Compound	Theory	Remark	Formation energy [eV/atom]
amorphous Ti51N20Si21H8 (mass density 2.419 g cm⁻³)	ML-r2SCAN+rVV10	a learned potential made the glass	-0.88